Task: estimate the ML-r2SCAN+rVV10 with HSE06 band edges result for Zr(0001) on ThO2(110) (fluorite structure).
Answer: n-SBH 1.80 eV